Estimates, from a fitted model

# ML-estimated energy gap [eV]; ML-estimated Debye temperature [kelvin]; ML-estimated coefficient of thermal conductivity [W/(m K)]; ML-estimated ΔH_f [eV/atom]
Bi0.7Y0.3FeO3 = 1.99 390 2.52 -1.91
ClHoMoO4 = 3.28 290 3.09 -2.67
Ge6Hf3N13Rb3 = 3.18 410 4.90 -0.75
Cu2P4SnTl2 = 0.68 250 2.01 -0.06
Ba1.5516Sr0.1724H2.447Cl = 3.30 250 1.63 -1.31
BFe1.9Hg0.1O12P3 = 3.37 520 4.21 -2.29
K0.97Au0.03H2N = 3.32 290 2.38 -0.31
AgCs2F6Nd = 5.19 210 0.63 -3.14
Cr5NaSe8 = 0.78 250 1.85 -0.78
Ag2Cs5P3Se9 [Pnma] = 2.19 130 0.424 -0.81
FeO2Rb2 [I4/mmm] = 2.19 220 1.55 -1.52
Co2Mn2O5 = 1.53 490 4.88 -1.71
Al4C4Ge = 2.25 720 11.4 -0.15
Ag5RbTe3 = 0.61 140 0.193 -0.34
Sr1.83Ca0.17NiWO6 = 3.16 430 2.76 -2.63
Cu1.6Zn1.25Pt0.196Sn0.784Se4 = 1.07 240 2.08 -0.50
Bi2.75Sc0.25LaO7 = 2.10 290 1.13 -1.94
cupric selenate (CuSeO4) [Cmcm] = 2.65 350 3.18 -0.82
La2Ga0.33Sb0.4As0.6S5 = 2.06 270 0.89 -1.64
NaS3SbZn = 2.24 220 0.91 -0.78
CsP2S8Tl5 = 2.46 140 0.404 -0.60
Ag20CsGa3Se15 = 0.96 160 0.229 -0.29
Bi0.9Mn0.1OF = 2.84 250 0.93 -1.93
Cr0.6Ir0.4O2 = 0.53 560 15.6 -1.53
ClGaO = 5.08 280 6.4 -1.89
CeCuGeSe4 = 1.61 220 1.13 -1.01
Ce2N2Te = 1.50 300 4.22 -1.76
Bi2O9Sr3Te = 2.56 330 1.05 -2.12
Cd0.1Ca0.9I2 = 5.23 140 0.93 -1.74
CsEuPSe4 [Ama2] = 1.98 150 0.81 -1.21
Ba2KNb3O10 = 3.28 400 1.78 -3.06
Mg0.1Zn0.9Te = 2.37 220 4.86 -0.64